material=Rb₁.₄₆Cs₀.₅₄TeBr₆, property=ML-estimated temperature of fusion, value=950 K